Learned estimates of DFT results for real and hypothetical materials (not calculations).

Q: What does ML-hybrid DFT (HSE06) give for an I-on-S substitution in Gd1 P1 S1 in Pnma, #62 (remark: further charges may be stable)?
A: The ε(0/1+) − E_v is 0.80 eV.

Q: What does ML-r2SCAN with HSE06 band edges give for a Br-on-S substitution in Ge1 S3 Tl2 in P-1, #2 (remark: further charges may be stable)?
A: The ε(0/1+) − E_v is 1.62 eV.

Task: estimate the ML-hybrid DFT (HSE06) result for a Sn-on-Al substitution in ordered Ga0.5Al0.5P in R3m, #160 (remark: further charges may be stable).
Answer: ε(0/1+) − E_v 2.21 eV

Q: What does ML-hybrid DFT (HSE06) give for a Cr-on-P antisite defect in Cr1 Li2 O8 P2 in Cm, #8 (remark: further charges may be stable)?
A: The ε(0/1+) − E_v is 0.55 eV.

Task: estimate the ML-r2SCAN with HSE06 band edges result for O vacancy in Zn4Ta2O9 in P21/c (remark: further charges may be stable).
Answer: ε(0/1+) − E_v 3.43 eV

Task: estimate the ML-hybrid DFT (HSE06) result for a Rb-on-Cd antisite defect in RbErCdTe3 (rubidium erbium cadmium telluride) in Cmcm, #63 (remark: further charges may be stable; 4f levels left out).
Answer: ε(0/1+) − E_v 0.32 eV

Q: What does ML-DD-RSH-CAM give for a F vacancy in F1 Gd4 Na5 O16 Si4 in I-4, #82 (remark: further charges may be stable)?
A: The ε(0/1+) − E_v is 6.42 eV.

Q: What does ML-r2SCAN with HSE06 band edges give for a F-on-O substitution in InLuO3 (indium lutetium oxide) in R-3, #148 (remark: further charges may be stable)?
A: The ε(0/1+) − E_v is 4.09 eV.

Task: estimate the ML-r2SCAN with HSE06 band edges result for a W-on-Mg antisite defect in double perovskite Ca2MgWO6 (remark: further charges may be stable).
Answer: ε(0/1+) − E_v 4.38 eV

Q: What does ML-DD-RSH-CAM give for an O vacancy in ScNbO4 (scandium niobium oxide) in P2/c, #13 (remark: further charges may be stable)?
A: The ε(0/1+) − E_v is 4.71 eV.

Task: estimate the ML-hybrid DFT (HSE06) result for Cr on Hf's site in Ba2HfO4 in I4/mmm (remark: further charges may be stable).
Answer: ε(0/1+) − E_v 0.87 eV

Q: What does ML-r2SCAN with HSE06 band edges give for a F-on-O substitution in Al1 O3 Si1 in P-31m, #162 (remark: further charges may be stable)?
A: The ε(0/1+) − E_v is 4.32 eV.